# ML estimates for real and hypothetical materials

[ML-r2SCAN with HSE06 band edges] Ba2Mg3F10 (space group C2/m, no. 12), Mg-site vanadium (remark: further charges may be stable): transition level above valence band (0/-1) = 8.1 eV